Calculated results with some random noise added

According to approximate DFT-HSE06, a vacancy of O next to interstitial H in monoclinic HfO2 (space group P21/c) has a binding energy E_b for V_{O}× + H_{i}′ -> (V_{O}-H_{i})′ (energy cost of separating the pair) of 0.6 eV.

At the approximate DFT-HSE06 level, Si on B's site next to Si on B's site in BN (space group F-43m) shows a binding energy E_b for Si_{B}• + Si_{B}• -> (Si_{B}-Si_{B})•• (energy cost of separating the pair) of -0.93 eV.

At the approximate DFT-HSE06 level, P on Si's site next to interstitial F in alpha-quartz SiO2 (space group P3221) (remark: P_Si–F_i(0) is lower with its parts further apart; F_i can rearrange into a lower defect) shows a binding energy E_b for neutral defects (energy cost of separating the pair) of 5.21 eV.

At the approximate DFT-HSE06 level, a nearest-neighbor Hf_{Al}–La_{Al} pair in corundum (Al2O3) shows a binding energy E_b for Hf_{Al}• + La_{Al}× -> (Hf_{Al}-La_{Al})• (energy cost of separating the pair) of 0.45 eV.

At the approximate DFT-HSE06 level, Si on C's site next to interstitial C in 4H-SiC (space group P63mc) (remark: Si_C–C_i(+2) has rearranged away from the named sites) shows a binding energy E_b for E_F at midgap (energy cost of separating the pair) of 2.61 eV.

According to approximate DFT-HSE06, a nearest-neighbor S_{Si}–V_{Si} pair in diamond cubic Si (space group #227) has a binding energy E_b for S_{Si}• + V_{Si}′ -> (S_{Si}-V_{Si})× (energy cost of separating the pair) of 2.8 eV.